Machine-learning estimates, not calculations

* monoclinic HfO2 [P21/c, #14], Te–As complex (TeO–AsHf): ML-estimated HSE06 (remark: shallow levels aren't counted) transition level above valence band (+5/+3) 1.09 eV